Learned estimates of DFT results for real and hypothetical materials (not simulated directly)

Calculations on a Li dopant on a Zn site in As2GeZn in I-42d with ML-DD-RSH-CAM (remark: further charges may be stable) yield a (0/-) defect level above the top of the valence band of 0.0 eV.
With ML-DD-RSH-CAM, we obtain for Li on the Cr site in Li2Cr2O7·2H2O in Cc (remark: further charges may be stable) a (0/-) defect level above the top of the valence band of 4.3 eV.
Calculations on a K dopant on a Ba site in Ba4Mo3S7 in Fm-3m with ML-DFT-HSE06 (remark: further charges may be stable) yield a (0/-) defect level above the top of the valence band of 0.3 eV.
With ML-r2SCAN+rVV10 with HSE06 band edges, we obtain for a Sb dopant on a Te site in SnTe in Pnma (remark: further charges may be stable) a (0/-) defect level above the top of the valence band of 0.0 eV.
With ML-r2SCAN+rVV10 with HSE06 band edges, we obtain for a vacant Zn site in Ga2S4Zn in I-4 (remark: further charges may be stable) a (0/-) defect level above the top of the valence band of 1.0 eV.
With ML-r2SCAN with HSE06 band edges, we obtain for a B dopant on a Si site in CSi in P6_3mc (remark: further charges may be stable) a (0/-) defect level above the top of the valence band of 0.3 eV.
With ML-DFT-HSE06, we obtain for V on Ga's site in Ga7AlSb8 in F-43m (remark: further charges may be stable) a (0/-) defect level above the top of the valence band of 0.6 eV.
With ML-r2SCAN with HSE06 band edges, we obtain for Nb on Mo's site in NdMoO4Br in P-1 (remark: further charges may be stable; 4f levels left out) a (0/-) defect level above the top of the valence band of 0.8 eV.
With ML-r2SCAN+rVV10 with HSE06 band edges, we obtain for an Al dopant on a Si site in SSeSi in C2/m (remark: further charges may be stable) a (0/-) defect level above the top of the valence band of 1.0 eV.
Calculations on a N dopant on an O site in AgO4SbSr in Cmcm with ML-DFT-HSE06 (remark: further charges may be stable) yield a (0/-) defect level above the top of the valence band of 1.2 eV.
Calculations on a H interstitial defect in CuSe2Y in R-3m with ML-DD-RSH-CAM (remark: further charges may be stable) yield a (0/-) defect level above the top of the valence band of 1.4 eV.
Calculations on a vacant Se site in Al2Cu2S3Se in C2 with ML-r2SCAN with HSE06 band edges (remark: further charges may be stable) yield a (0/-) defect level above the top of the valence band of 2.0 eV.
Calculations on a Fe dopant on a Mg site in Ba3Mg3N15O2P9S4 in P-3m1 with ML-r2SCAN with HSE06 band edges (remark: further charges may be stable) yield a (0/-) defect level above the top of the valence band of 3.9 eV.
With ML-DFT-HSE06, we obtain for a vacant Cu site in AgB7Cu7GaS16 in P-42m (remark: further charges may be stable) a (0/-) defect level above the top of the valence band of 0.1 eV.
Calculations on a vacant P site in InP in P6_3/m with ML-DD-RSH-CAM (remark: further charges may be stable) yield a (0/-) defect level above the top of the valence band of 1.2 eV.
With ML-DFT-HSE06, we obtain for N on O's site in Y3SbO3 in C2/m (remark: further charges may be stable) a (0/-) defect level above the top of the valence band of 0.0 eV.
With ML-DD-RSH-CAM, we obtain for interstitial O in CaTi2SnO6 in Pmc21 (remark: further charges may be stable) a (0/-) defect level above the top of the valence band of 1.6 eV.
With ML-r2SCAN+rVV10 with HSE06 band edges, we obtain for Zr on La's site in La2CuGaSe5 in Cmc21 (remark: further charges may be stable) a (0/-) defect level above the top of the valence band of 1.5 eV.
Calculations on a N dopant on a Se site in ordered CdTe0.5Se0.5 in P-4m2 with ML-DFT-HSE06 (remark: further charges may be stable) yield a (0/-) defect level above the top of the valence band of 0.1 eV.
Calculations on a Mg dopant on a Ga site in GaO4Ta in C2/m with ML-r2SCAN with HSE06 band edges (remark: further charges may be stable) yield a (0/-) defect level above the top of the valence band of 1.1 eV.
With ML-r2SCAN+rVV10 with HSE06 band edges, we obtain for a C dopant on a Sb site in CuS3Sb in R-3 (remark: further charges may be stable) a (0/-) defect level above the top of the valence band of 0.3 eV.
With ML-r2SCAN+rVV10 with HSE06 band edges, we obtain for Ni on Zn's site in Zn2TeSe in P-4m2 (remark: further charges may be stable) a (0/-) defect level above the top of the valence band of 1.4 eV.
With ML-r2SCAN+rVV10 with HSE06 band edges, we obtain for a Li dopant on a Ca site in ordered Ba0.5Ca0.5S in Pnma (remark: further charges may be stable) a (0/-) defect level above the top of the valence band of 0.6 eV.
Calculations on an Ag dopant on a Ga site in GaN in P6_3mc with ML-r2SCAN with HSE06 band edges (remark: further charges may be stable) yield a (0/-) defect level above the top of the valence band of 1.6 eV.